Machine-learning estimates, not calculations

hexagonal Tl(10-11)/tetragonal Ni3P(110) by ML-predicted r²SCAN+rVV10 -> work of separation (WoS) 1.59 J/m^2
Zr(0001)–ZnTiO3(0001) interface by ML-predicted r²SCAN+rVV10 (remark: this method failed a lab check: a work of adhesion's change between two substrates) -> interfacial cleavage energy 2.45 J/m^2